Estimated by a model fitted to DFT

crystal & functional & remark & work of separation per unit area [J m-2] \\
\hline
TiGa3 (001)/Cr5B3 (001) & ML-predicted r²SCAN+rVV10 & - & 5.58 \\
CrB4 (001)/K3Sb (0001) & ML-predicted r²SCAN+rVV10 & this method failed a lab check: work of separation & 0.81 \\
Fm-3m Li2Se(111) on P63/mmc Li3P(0001) & ML-predicted r²SCAN+rVV10 & - & 1.02 \\
YSi (111)/Zr3Ge (100) & ML-predicted r²SCAN+rVV10 & - & 2.47 \\
P4132 Nb3Al2C(100) on Fm-3m ZrC(100) & ML-predicted r²SCAN+rVV10 & - & 2.84 \\
cubic TaN (100)/ZnSe (110) & ML-predicted r²SCAN+rVV10 & this method failed a lab check: work of separation & 0.84 \\
Ta2Se (001)/Ag2GeS3 (100) & ML-predicted r²SCAN+rVV10 & this method failed a lab check: work of separation & 0.44 \\
Fd-3m ZnAl2S4(111) on R-3m TlBiS2(0001) & ML-predicted r²SCAN+rVV10 & - & 0.81 \\
I41/amd Sn(110) on Fd-3m Ge(110) & ML-predicted r²SCAN+rVV10 & this method failed a lab check: work of separation & 1.38 \\
Pm-3m HfRu(111) on Pnma Ni2Ge(101) & ML-predicted r²SCAN+rVV10 & - & 4.04 \\
Pm-3m LuMg(100) on P63/mmc V2AlC(10-10) & ML-predicted r²SCAN+rVV10 & - & 2.45 \\
SrPd2 (100)/Cu3NbS4 (100) & ML-predicted r²SCAN+rVV10 & this method failed a lab check: work of separation & 1.95 \\